These calculated values have been blurred a little, so none is exact

## m-hafnium dioxide, defect pair of a Si substitutional on Hf and a Lu substitutional on Hf (Si_Hf–Lu_Hf)
approximate HSE results
remark: some electrons of Lu_Hf–Si_Hf(-2) may be the host's own
association energy for (Lu_Hf–Si_Hf)[2−] from Lu_Hf[−] + Si_Hf[−] (energy released on pairing): 0.19 eV

## alpha-aluminium oxide, defect pair of a Zr substitutional on Al and a Cl substitutional on O (Zr_Al–Cl_O)
approximate HSE results
association energy for (Cl_O–Zr_Al)[2+] from Cl_O[+] + Zr_Al[+] (energy released on pairing): 0.22 eV

## diamond cubic Si [Fd-3m], Ge on Si's site next to Pt on Si's site
approximate HSE results
association energy for (Ge_Si–Pt_Si)[2+] from Ge_Si[0] + Pt_Si[2+] (energy released on pairing): -0.21 eV

## ordered Hf₀.₅Zr₀.₅O₂ [Pc], defect pair of a Mg substitutional on Hf and a Ga substitutional on Hf (Mg_Hf–Ga_Hf), ordered alloy phase
approximate HSE results
association energy for Fermi energy at mid-gap (energy released on pairing): 0 eV

## GaN (gallium(III) nitride), defect pair of a Ga vacancy and a S substitutional on N (V_Ga–S_N)
approximate HSE results
remark: S_N–v_Ga can rearrange into a lower defect
association energy for (S_N–V_Ga)[−] from S_N[+] + V_Ga[2−] (energy released on pairing): 2.98 eV

## monoclinic zirconium oxide [P2₁/c], defect pair of an Y substitutional on Zr and a Mg substitutional on Zr (Y_Zr–Mg_Zr)
approximate HSE results
association energy for neutral pair from neutral constituents (energy released on pairing): 0.75 eV

## zinc-blende GaAs [F-43m], B on Ga's site next to interstitial H
approximate HSE results
association energy for Fermi energy at the conduction band edge (energy released on pairing): 0.87 eV

## 4H-SiC [P63mc], Be on Si's site next to P on Si's site
approximate HSE results
association energy for (Be_Si–P_Si)[0] from Be_Si[−] + P_Si[+] (energy released on pairing): 0.7 eV

## α-quartz silicon dioxide, defect pair of the O self-interstitial and the O self-interstitial (Oᵢ–Oᵢ)
approximate HSE results
remark: O_i–O_i(-3) is lower with its parts further apart; O_i–O_i(-3) may not be converged
association energy for (Oᵢ–Oᵢ)[3−] from Oᵢ[2−] + Oᵢ[−] (energy released on pairing): -1.43 eV

## alpha-beryllia, oxygen divacancy (V_O–V_O)
approximate HSE results
remark: v_O–v_O(-4) may not be converged; some electrons of v_O(-4) may be the host's own; v_O(-4) has rearranged away from the named sites; v_O(-4) may not be converged; the host may rearrange around v_O(-4)
association energy for Fermi energy at the conduction band edge (energy released on pairing): -2.19 eV

## HfSiO₄ (hafnium orthosilicate) [I4₁/amd], defect pair of an O vacancy and antisite Si on the Hf sublattice (V_O–Si_Hf)
approximate HSE results
remark: the host may rearrange around Si_Hf(+2)
association energy for Fermi energy at the valence band edge (energy released on pairing): 0.72 eV

## AlN (aluminium nitride), defect pair of a S substitutional on N and a Ca substitutional on Al (S_N–Ca_Al)
approximate HSE results
association energy for Fermi energy at the valence band edge (energy released on pairing): -0.31 eV

## InGaZnO4 [P2/m], N on O's site next to a vacancy of Zn, an ordered alloy
approximate HSE results
remark: the host may rearrange around N_O–v_Zn(+1); N_O–v_Zn can rearrange into a lower defect; the host may rearrange around v_Zn(+1); a lower state of v_Zn(+1) may be missing
association energy for (N_O–V_Zn)[+] from N_O[0] + V_Zn[+] (energy released on pairing): 2.8 eV